A fitted model's guesses (not simulated directly).

Mg2GaGe2P5 (C2221) / ML-r²SCAN / estimated energy gap: 1.68 eV
Sr4NiSe8 (C2/m) / ML-r²SCAN / estimated energy gap: 0.43 eV
Na2Ba4O (I4/mmm) / ML-r²SCAN / estimated energy gap: 0.00 eV
Zr2Ru (R-3m) / ML-optB86b-vdW / estimated energy gap: 0.00 eV